Surrogate-model predictions

compound  case  method  hopping barrier for long-range diffusion [eV]
zinc-blende ZnTe  vacancy-assisted W on Zn sites (with V_Zn) with charge -1  ML-r2SCAN  1.72